Approximate values: calculated results with some random noise added.

Applied to an O_{i}-Ga_{Al} pair in alpha-Al2O3, approximate HSE06 gives the transition level above valence band (0/-2) as about 3.97 eV.
Method: approximate r2SCAN; property: transition level above valence band (+5/+3); structure: a S_{O}-N_{O} pair in β-Ga2O3 (C2/m, monoclinic) (remark: N_O–S_O(+5) may not be converged; the host may rearrange around N_O–S_O(+5)); value: about 0.48 eV.
The transition level above valence band (+4/+2) that approximate r2SCAN assigns to a Va_{O}-Va_{O} pair in zircon-type HfSiO4 is about 2.52 eV.
At the approximate HSE06 level, the transition level above valence band (+1/0) for a Si_{B}-Si_{B} pair in c-BN is about 3.44 eV.
Approximate HSE06 puts the transition level above valence band (+1/0) for a Sn_{Hf}-Mg_{Hf} pair in baddeleyite-type HfO2 (remark: the host may rearrange around Mg_Hf–Sn_Hf(+1); a lower state of Mg_Hf–Sn_Hf(+1) may be missing) at about 1.02 eV.
For the transition level above valence band (+2/+1) for a Ti_{Zr}-La_{Zr} pair in monoclinic ZrO2 (P21/c, monoclinic) (remark: the host may rearrange around La_Zr–Ti_Zr(+1); the host may rearrange around La_Zr–Ti_Zr(+2)), the approximate r2SCAN value is -0.3 eV.
